Machine-learning estimates for known or invented materials (not calculations):

## Al<sub>3</sub>Si<sub>2</sub> [Pmma], neutral aluminum vacancy defect (Vac<sub>Al</sub>), Al-rich
ML-r2SCAN results
defect formation energy: 0.79 eV

## Hf<sub>5</sub>Se<sub>8</sub> [C2/m], neutral hafnium vacancy defect (Vac<sub>Hf</sub>), Hf-rich
ML-r2SCAN results
defect formation energy: 0.87 eV

## KInS<sub>2</sub> [I4/mcm], neutral sulfur vacancy defect (Vac<sub>S</sub>), S-rich
ML-r2SCAN+rVV10 results
defect formation energy: 2.71 eV

## K<sub>2</sub>P<sub>2</sub>TeO<sub>8</sub> [P4bm], neutral oxygen vacancy defect (Vac<sub>O</sub>), O-rich
ML-r2SCAN results
defect formation energy: 3.11 eV

## C<sub>26</sub>H<sub>18</sub>N<sub>8</sub>O<sub>6</sub> [P-1], neutral oxygen vacancy defect (Vac<sub>O</sub>), O-rich
ML-r2SCAN results
defect formation energy: 1.66 eV

## Ag<sub>4</sub>SiSe<sub>4</sub> [P4<sub>2</sub>/n], neutral selenium vacancy defect (Vac<sub>Se</sub>), Se-rich
ML-HSE06 results
defect formation energy: 1.84 eV

## Mg3C [C2221], neutral C vacancy, C-rich
ML-r2SCAN results
defect formation energy: 1.18 eV

## YHf<sub>3</sub>N<sub>4</sub> [R-3m], neutral nitrogen vacancy defect (Vac<sub>N</sub>), N-rich
ML-r2SCAN results
defect formation energy: 3.76 eV

## CoCu<sub>2</sub>S<sub>3</sub>O<sub>12</sub> [Pnma], neutral cobalt vacancy defect (Vac<sub>Co</sub>), Co-rich
ML-r2SCAN results
defect formation energy: 4.68 eV

## Ba<sub>3</sub>TiS<sub>5</sub> [I4/mcm], neutral barium vacancy defect (Vac<sub>Ba</sub>), Ba-rich
ML-r2SCAN+rVV10 results
defect formation energy: 6.46 eV

## Mo<sub>3</sub>Se<sub>3</sub>I [R-3], neutral molybdenum vacancy defect (Vac<sub>Mo</sub>), Mo-rich
ML-r2SCAN+rVV10 results
defect formation energy: 2.37 eV

## YbPtIn<sub>2</sub> [Cmcm], neutral ytterbium vacancy defect (Vac<sub>Yb</sub>), Yb-rich
ML-r2SCAN results
defect formation energy: 2.55 eV

## ScRuAl<sub>5</sub> [P4/mmm], neutral scandium vacancy defect (Vac<sub>Sc</sub>), Sc-rich
ML-r2SCAN results
defect formation energy: 2.90 eV

## MgZr2Al [P4/mmm], neutral Mg vacancy, Mg-rich
ML-r2SCAN results
defect formation energy: 1.79 eV

## BaSrCa<sub>2</sub>S<sub>4</sub> [I4<sub>1</sub>/amd], neutral sulfur vacancy defect (Vac<sub>S</sub>), S-rich
ML-r2SCAN+rVV10 results
defect formation energy: 5.24 eV

## spinel ZnSc<sub>2</sub>S<sub>4</sub>, neutral zinc vacancy defect (Vac<sub>Zn</sub>), Zn-rich
ML-r2SCAN+U results
defect formation energy: 4.14 eV

## YOsO<sub>3</sub> [Pnma], neutral oxygen vacancy defect (Vac<sub>O</sub>), O-rich
ML-r2SCAN+U results
defect formation energy: 4.40 eV

## Hf<sub>4</sub>Mn<sub>5</sub>V<sub>4</sub>Ni<sub>5</sub>Mo<sub>6</sub> [P-6m2], neutral hafnium vacancy defect (Va<sub>Hf</sub>), Hf-rich
ML-r2SCAN results
defect formation energy: 3.78 eV

## YSb<sub>3</sub>Se<sub>6</sub> [P2<sub>1</sub>/m], neutral antimony vacancy defect (Vac<sub>Sb</sub>), Sb-rich
ML-r2SCAN+rVV10 results
defect formation energy: 1.42 eV

## strontium tellurate (SrTeO<sub>4</sub>) [P2/c], neutral oxygen vacancy defect (Vac<sub>O</sub>), O-rich
ML-r2SCAN results
defect formation energy: 1.82 eV

## Cs<sub>3</sub>CrS<sub>4</sub> [R3m], neutral cesium vacancy defect (Vac<sub>Cs</sub>), Cs-rich
ML-r2SCAN+rVV10 results
defect formation energy: 2.99 eV

## CaZn<sub>2</sub>Ga<sub>2</sub>P<sub>4</sub> [R-3m], neutral zinc vacancy defect (Vac<sub>Zn</sub>), Zn-rich
ML-r2SCAN results
defect formation energy: 1.45 eV

## Sb<sub>3</sub>TeSe<sub>2</sub> [P-3m1], neutral antimony vacancy defect (Vac<sub>Sb</sub>), Sb-rich
ML-r2SCAN+rVV10 results
defect formation energy: 0.37 eV

## Na<sub>2</sub>ZrN<sub>2</sub> [P-3m1], neutral nitrogen vacancy defect (Vac<sub>N</sub>), N-rich
ML-r2SCAN+D4 results
defect formation energy: 2.55 eV